Machine-learning estimates, not calculations

surrogate HSE06 gives vanadium replacing C adjacent to interstitial C in 4H-SiC a binding energy (positive means attraction) for vanadium<sub>C</sub><sup>×</sup> + C<sub>i</sub><sup>×</sup> → (vanadium<sub>C</sub>-C<sub>i</sub>)<sup>×</sup> of 1.92 eV.